According to ML-HSE06, SrAl2Te4 (Cccm, No. 66) has an estimated energy gap of 2.21 eV.
According to ML-HSE06, CuTi(BO3)2 (R-3, No. 148) has an estimated energy gap of 3.31 eV.
At the ML-HSE06 level, Bi6HfO8(PO4)2 (C2, No. 5) shows an estimated energy gap of 4.15 eV.
According to ML-HSE06, BaSrAgBiTe (Amm2, No. 38) has an estimated energy gap of 0.58 eV.
According to ML-HSE06, K4CuAgAs2 (C2/m, No. 12) has an estimated energy gap of 1.83 eV.
At the ML-HSE06 level, SrAl2Se2S2 (Cccm) shows an estimated energy gap of 4.32 eV.
At the ML-HSE06 level, (H3O)Ca(HI)BrIF (C2/m, No. 12) shows an estimated energy gap of 4.83 eV.
At the ML-HSE06 level, La5MgTe8 (I-4, No. 82) shows an estimated energy gap of 0.00 eV.
At the ML-HSE06 level, Sr3In2Ga2Sn4 (Pmm2, No. 25) shows an estimated energy gap of 0.00 eV.
According to ML-HSE06, CsKMn2F9 (P-1, No. 2) has an estimated energy gap of 3.08 eV.
According to ML-HSE06, CaIr3 (R-3m) has an estimated energy gap of 0.00 eV.
At the ML-HSE06 level, CaAl2IrF11 (Immm, No. 71) shows an estimated energy gap of 4.41 eV.
At the ML-HSE06 level, FP2 (P21/c, No. 14) shows an estimated energy gap of 1.98 eV.
At the ML-HSE06 level, Ti3V2B6 (Cmmm, No. 65) shows an estimated energy gap of 0.00 eV.
At the ML-HSE06 level, AcCrNi8Se2O7 (C2/m, No. 12) shows an estimated energy gap of 0.44 eV.
At the ML-DD-RSH-CAM level, K2Mn2Si3O9 (Pc, No. 7) shows an estimated energy gap of 6.51 eV.